Compound & Symmetry & Functional & Remark & Result \\
\hline
Cu2HgSe3 & I-4m2 & ML-r²SCAN+rVV10 & - & Drude plasma frequency 3.64 eV \\
Pb2MnI6 & I-4 & ML-HSE06 & - & estimated band gap 3.26 eV \\
melt-quenched amorphous Zr0.54Hf0.33Ti0.13O2 & - & ML-r²SCAN with HSE06's shift & a learned potential made the glass; this method failed a lab check & estimated optical band gap (Tauc) 4.46 eV \\
MnCrIn2Au9 & Pm & ML-r2SCAN & - & ΔEf -0.15 eV atom⁻¹ \\
U2H2BrI3 & P3m1 & ML-r²SCAN+rVV10 & - & effective mass of electrons 2.24 m_e \\
BaGaN & P4/nmm & ML-HSE06 & - & ΔEf -0.45 eV atom⁻¹ \\
single-layer GaS supported on ZrSiSe & - & ML-r²SCAN+rVV10 & - & work of separation without relaxation 0.25 J/m² \\
Ba9Na3Zn2Ge3BiO21 & Cc & ML-LDA & - & estimated band gap 1.94 eV \\
F-43m AlP(100)/I-42d CuGaSe2(101) heterojunction & - & ML-r²SCAN+rVV10 with HSE06 band edges & - & valence-band edge of AlP above that of CuGaSe2 -0.59 eV \\
a-HfO2/Ti3Zr interface, with 4.5 interfacial O atoms per nm² & - & ML-r2SCAN & a learned potential made the glass & ideal work of separation with unrelaxed surfaces 3.79 J/m² \\
Dy2AlO2 & Immm & ML-r2SCAN & - & bulk elastic modulus 110 GPa \\
amorphous La43Hf35Si16Ta6 oxide & - & ML-r²SCAN+rVV10 & a learned potential made the glass & density 6.88 g cm⁻³ \\